formula  method  remark  work of separation [J m⁻²]
rhombohedral antimony(0001) on a tin dioxide (112) [I41/amd] substrate  ML-r²SCAN+rVV10  this method failed a lab check  0.56
Pbca PdSe2(001) on P4/mmm TiAlN2(001) [rock salt (100)]  ML-r²SCAN+rVV10  this method failed a lab check  1.74